Machine-learning estimates for known or invented materials.

* Ba$_2$UZrO$_6$ (space group #12): ML-r2SCAN+U and HSE06 ε(0) 27
* Pb$_3$PuO$_6$ (space group #148): ML-HSE06 ε(0) 24
* C$_{14}$H$_{10}$N$_4$O$_6$Zn (space group #2): ML-r2SCAN ε(0) 4.7
* CdMnSnO4 (space group P4122): ML-HSE06 ε(0) 10
* Ag2TlAlTe4 (space group I-4): ML-r2SCAN and r2SCAN+rVV10 ε(0) 14
* cubic lanthanum gallate: ML-r2SCAN ε(0) 67
* Ca$_3$Ga$_4$HgAs$_6$P$_4$Se$_{13}$ (space group #160): ML-r2SCAN and r2SCAN+rVV10 ε(0) 15
* AlRuF$_6$ (space group #148): ML-r2SCAN and HSE06 ε(0) 5.1
* CaY$_2$TiO$_6$ (space group #63): ML-r2SCAN ε(0) 17
* Rb$_3$Nb$_3$I$_4$Br$_8$O$_3$ (space group #2): ML-r2SCAN ε(0) 9
* RaAl2O4 (space group P63/mmc): ML-r2SCANh ε(0) 11
* PbLa10S16 (space group P-4): ML-r2SCAN ε(0) 26
* LaAlTe$_3$ (space group #40): ML-r2SCAN and r2SCAN+rVV10 ε(0) 13
* LaCr(PO4)2 (space group R-3m): ML-r2SCAN+U and HSE06 ε(0) 14
* C$_{11}$H$_{14}$ClNO$_2$ (space group #14): ML-r2SCANh ε(0) 3.9
* Cs$_8$Ni$_3$O$_8$ (space group #12): ML-r2SCAN+U and HSE06 ε(0) 10
* CdGaAsS (space group #160): ML-r2SCAN ε(0) 11
* FeNbO$_2$F$_4$ (space group #2): ML-PBEsol+U ε(0) 15
* MoO$_3$ (molybdenum(VI) oxide) (space group #161): ML-r2SCAN ε(0) 20
* Mn2TeO6 (space group C2/m): ML-r2SCAN+U+rVV10 and HSE06 ε(0) 14
* KHF$_2$ (potassium hydrogen difluoride) (space group #166): ML-r2SCAN ε(0) 5.8
* PbFeF$_5$ (space group #15): ML-r2SCAN+U and HSE06 ε(0) 18
* SnBaF5 (space group C2/c): ML-r2SCAN+U and HSE06 ε(0) 9
* RaRhTeO$_6$ (space group #149): ML-r2SCAN and HSE06 ε(0) 10
* BeZn$_3$Sb$_4$O$_{14}$ (space group #2): ML-r2SCAN ε(0) 12
* BaCo2Si2O7 (space group P-1): ML-r2SCAN+U and HSE06 ε(0) 8
* Ba2FeBiS5 (space group C2/c): ML-r2SCAN+rVV10 and PBEsol+U ε(0) 19
* Mg$_5$SeO$_4$ (space group #139): ML-r2SCAN ε(0) 14
* Al$_2$SiTe (space group #122): ML-r2SCANh ε(0) 12
* Rb3OI (space group Pm-3m): ML-r2SCAN ε(0) 11
* AgW(SO$_4$)$_2$ (space group #12): ML-r2SCAN+U and HSE06 ε(0) 8
* Ba$_2$PaP$_3$ (space group #12): ML-r2SCAN ε(0) 35